Neural-network predictions for materials that may not exist (not first-principles results):

We ran ML-r²SCAN+rVV10 on a dilute Ta solute in Bi [C2/m] and found that its heat of solution from its element is 2.56 eV.